{"formula": "Fd-3m LaRu2(110) on Pnma SrH2(001), fit 4", "xc": "ML-r²SCAN+rVV10", "smallest cross-interface atomic separation [Å]": 1.8}